Predictions of a model fitted to DFT for possibly hypothetical materials (not first-principles results):

[ML-HSE06 with spin–orbit coupling] interface of InGaP (In fraction 0.1875) with InP on a (001) GaAs substrate (remark: this method failed a lab check): barrier height for holes going from In0.1875Ga0.8125P to InP = -0.1 eV
[ML-HSE06 with spin–orbit coupling] interface of GaAs with InAlP (In fraction 0.5625) on a (001) In0.375Al0.625As substrate (remark: this method failed a lab check): barrier height for holes going from GaAs to In0.5625Al0.4375P = 0.7 eV
[ML-HSE06 with spin–orbit coupling] interface of In0.5625Ga0.4375As0.25P0.75 with InGaP (In fraction 0.5625) on a (001) InP substrate (remark: this method failed a lab check): barrier height for holes going from In0.5625Ga0.4375As0.25P0.75 to In0.5625Ga0.4375P = 0.1 eV
[ML-HSE06 with spin–orbit coupling] InAs/In0.25Al0.75Sb on GaSb(001) (remark: this method failed a lab check): barrier height for holes going from InAs to In0.25Al0.75Sb = -0.4 eV